CoAu2Ge (Cmce), (100) surface by ML-RPBE -> adsorption energy of N by RPBE 2.03 eV